Estimated by a model fitted to DFT

Co2MnSi(111) on zirconium silicate (100) by surrogate r2SCAN+rVV10 (remark: this method failed a lab check: work of separation) => work of separation 1.35 J/m²
MgRh2O4(110) on lanthanum yttrium oxide (100) by surrogate r2SCAN+rVV10 => work of separation 2.67 J/m²
Hf5Ge3(10-10) on Bi2TeO6(010) by surrogate r2SCAN+rVV10 (remark: this method failed a lab check: work of separation) => work of separation 5.27 J/m²
rhodium silicide (100) on rubidium trisulfide (010) by surrogate r2SCAN+rVV10 (remark: this method failed a lab check: work of separation) => work of separation 0.98 J/m²
P63/mmc Ru(10-10) on Cmmm Ta5B6(010) by surrogate r2SCAN+rVV10 => work of separation 6.47 J/m²
cobalt disilicide (110) covered by cadmium(0001) by surrogate r2SCAN+rVV10 (remark: this method has passed no lab check, and failed one on pairs that react) => work of separation 1.68 J/m²
cubic germanium telluride (100) on palladium diselenide (001) by surrogate r2SCAN+rVV10 => work of separation 0.55 J/m²
YNi2(100) on Ba3Nb2O8(0001) by surrogate r2SCAN+rVV10 (remark: this method failed a lab check: work of separation) => work of separation 1.36 J/m²
dysprosium(0001) on nickel disilicide (111) by surrogate r2SCAN+rVV10 => work of separation 3.64 J/m²
yttrium dodecaboride (110) on Sr2GeSe4(100) by surrogate r2SCAN+rVV10 (remark: this method failed a lab check: work of separation) => work of separation 1.15 J/m²
diiron boride (001) on V3Sn(100) by surrogate r2SCAN+rVV10 => work of separation 5.13 J/m²
titanium aluminide (101) on AlGaN2(100) [wurtzite (11-20)] by surrogate r2SCAN+rVV10 (remark: this method failed a lab check: work of separation) => work of separation 2.69 J/m²
Pmc21 AlInN2(010) [wurtzite (10-10)] on I-42m NiSi3P4(100) by surrogate r2SCAN+rVV10 => work of separation 1.38 J/m²
LaGa2(10-11) on Sr2Ru3O10(100) by surrogate r2SCAN+rVV10 => work of separation 2.72 J/m²
sodium oxide (110) covered by Al3Sc(111) by surrogate r2SCAN+rVV10 (remark: this method failed a lab check: a work of adhesion's change between two substrates) => work of separation 1.33 J/m²
Pm-3m LaSn3(110) on Pnnm PtGe2(110) by surrogate r2SCAN+rVV10 => work of separation 1.42 J/m²
nickel monosilicide (011) covered by vanadium(110) by surrogate r2SCAN+rVV10 (remark: this method has passed no lab check, and failed one on pairs that react) => work of separation 4.41 J/m²
yttrium hexaboride (111) on titanium disulfide (0001) by surrogate r2SCAN+rVV10 (remark: this method failed a lab check: work of separation) => work of separation 0.89 J/m²
SrMg2Sb2(10-11) on disilicon dinitride oxide (010) by surrogate r2SCAN+rVV10 => work of separation 1.67 J/m²
ceria(110) on copper gallium sulfide (110) by surrogate r2SCAN+rVV10 => work of separation 1.35 J/m²
C2/c Y2MoO6(100) on Cmcm InPO4(011) by surrogate r2SCAN+rVV10 => work of separation 1.48 J/m²
niobium diarsenide (001) on iridium oxide (100) by surrogate r2SCAN+rVV10 => work of separation 4.09 J/m²
palladium(100) on SnF3(100) by surrogate r2SCAN+rVV10 (remark: this method failed a lab check: work of separation) => work of separation 0.63 J/m²
RbDyO2(0001) on lithium sulfide (111) by surrogate r2SCAN+rVV10 => work of separation 0.22 J/m²
Fm-3m La(111) on I41/amd ZrSiO4(100) by surrogate r2SCAN+rVV10 (remark: this method failed a lab check: work of separation) => work of separation 1.65 J/m²
Pd3S(001) on indium phosphide (110) by surrogate r2SCAN+rVV10 (remark: this method failed a lab check: work of separation) => work of separation 1.59 J/m²
C2/m TaSb2(20-1) on Pmmm KAuO2(011) by surrogate r2SCAN+rVV10 (remark: this method failed a lab check: work of separation) => work of separation 0.64 J/m²
Pbam Ru5Si3(010) on Pnma Ir2Si(100) by surrogate r2SCAN+rVV10 => work of separation 4.48 J/m²
MgAu(110) on Ti3O(0001) by surrogate r2SCAN+rVV10 => work of separation 3.05 J/m²
CaAg(001) on boron arsenide (110) by surrogate r2SCAN+rVV10 (remark: this method failed a lab check: work of separation) => work of separation 1.6 J/m²
tantalum disilicide (10-10) on yttrium dihydride (111) by surrogate r2SCAN+rVV10 => work of separation 2.09 J/m²
Aea2 Si2CN4(100) on Fm-3m PbF2(110) by surrogate r2SCAN+rVV10 => work of separation 0.99 J/m²